A fitted model's guesses:

| formula | symmetry | functional | remark | result |
|---|---|---|---|---|
| tetragonal La₂BiO₂(101)/Ti₂N₂S(0001) [P3̄m1] interface | - | ML-r²SCAN+rVV10 | this method failed a lab check | work of separation 1.27 J/m² |
| tetragonal Ru₄Mg₃Ca₃O₁₄ | I4₁cd | ML-r²SCAN+U and HSE06 | - | electronic permittivity 5.45 |
| melt-quenched amorphous zirconium yttrium lanthanum oxide (Y/(Zr+Y+La) = 0.28, La/(Zr+Y+La) = 0.11) | - | ML-r²SCAN+rVV10 | a learned potential made the glass | Young's modulus 125 GPa |
| tetragonal Bi₃O₂S₂F | I4mm | ML-DFT (r2SCAN) | - | hole mass 0.73 m_e |
| Mn2(AsO4)(As2O7) | P-1 | ML-r²SCAN+U | - | hole mass 7.1 m_e |
| Cs(OCl2)(PCl6) | P21/c | ML-r²SCAN+rVV10 | - | estimated band gap 3.03 eV |
| Ag(001) coating on Li₃PO₄(110) | - | ML-r²SCAN+rVV10 | this method failed a lab check | work of separation 0.44 J/m² |
| monoclinic AlN₂H₆Br₃ | C2/m | ML-hybrid DFT (HSE06) | - | estimated band gap 4.70 eV |
| Ni(111) on B-ended ReB2(0001) (rhenium diboride structure) | - | ML-r²SCAN+rVV10 | this method failed a lab check | work of separation 3.79 J/m² |
| melt-quenched amorphous tellurium hafnium silicon oxide (Te₀.₄₃Hf₀.₃₈Si₀.₁₉O₂) | - | ML-DFT (r2SCAN) | a learned potential made the glass | static dielectric constant 13.6 |
| Fm-3m Cu(100) on Pnma Sr3SiO(010) | - | ML-r²SCAN+rVV10 with HSE06 band edges | this method failed a lab check | electron barrier 0.87 eV |
| orthorhombic BaSbSe₃ | P2₁2₁2₁ | ML-HSEsol | - | estimated band gap 1.15 eV |